LiNbMoO₆ [R3, No. 146] / ML-r²SCANh / electronic permittivity 4.81
BaO₂ [I4/mmm, No. 139] / ML-PBE0 / electronic permittivity 3.15
K₆PrTm₂SbAs₂S₁₂ [I4̄, No. 82] / ML-r²SCAN / electronic permittivity 5.31
YZrF₇ [P2₁, No. 4] / ML-HSE / electronic permittivity 2.14
Cd2MnTe3 [Cc] / ML-r²SCAN+rVV10 and PBEsol+U / electronic permittivity 7.93
Sr5Nb4O15 [P-3m1] / ML-HSE / electronic permittivity 4.27
CdGa4As4S [R3m] / ML-r²SCAN / electronic permittivity 10.3
LiCa₈In₈Ag₇Se₂₄ [P2₁2₁2₁, No. 19] / ML-r²SCAN / electronic permittivity by r2SCAN 6.62
Os₂ZrSn [Fm3̄m, No. 225] / ML-HSE / electronic permittivity 20.8
InSnTaS₆ [P312, No. 149] / ML-r²SCAN / electronic permittivity 8.7
PdCl₂ [P4₂/mnm, No. 136] / ML-HSE / electronic permittivity 4.72
CaAgI₃ [C2/m, No. 12] / ML-r²SCAN / electronic permittivity by r2SCAN 3.86
MgZnSe₂ [P4̄m2, No. 115] / ML-r²SCANh / electronic permittivity 5.03
K₃MgFe₃S₇ [Pm, No. 6] / ML-HSEsol / electronic permittivity 4.62
SF₄ [C2/c, No. 15] / ML-HSE / electronic permittivity 2.05
CsAlSiO₄ [Pnma, No. 62] / ML-r²SCAN / electronic permittivity by r2SCAN 2.50